Surrogate-model predictions:

[ML-DFT (r2SCAN)] Fe3W on amorphous HfO2 (remark: a learned potential made the glass): unrelaxed interfacial separation energy per unit area = 2.55 J/m2